ML-r²SCAN gives intermetallic NaCaBi (space group Cm) an electronic permittivity by r2SCAN of 9.1. ML-HSE gives gadolinium scandium oxide (Gd2Sc4O9) (space group P-1) an electronic permittivity of 4.05. ML-r²SCAN predicts that NaAg(NO2)2 (space group Fdd2) has an electronic permittivity of 2.88. ML-HSE predicts that yttrium rhodium oxide (YRhO3) (space group Pnma) has an electronic permittivity of 6.34. ML-HSE predicts that barium manganese sulfide (BaMn3S4) (space group Pnma) has an electronic permittivity of 5.30. ML-HSE predicts that Ag3F12LiSi2 (space group P-3m1) has an electronic permittivity of 2.19. ML-HSE gives magnesium hafnium nitride (Mg2Hf5N8) (space group Cc) an electronic permittivity of 7.18. ML-r²SCAN gives BaAc2O4 (space group Pnma) an electronic permittivity of 4.09. ML-HSE predicts that potassium sodium iron chloride (K3Na3FeCl8) (space group P-1) has an electronic permittivity of 2.46. ML-r²SCAN gives CaFNaO4SiSr (space group Fmmm) an electronic permittivity of 2.78. ML-r²SCAN predicts that potassium lithium aluminum fluoride (K2LiAlF6) (space group Fm-3m) has an electronic permittivity of 2.03. ML-r2SCAN+U and HSE06 gives cesium cadmium titanium oxide (Cs2CdTiO4) (space group Pca21) an electronic permittivity of 3.15.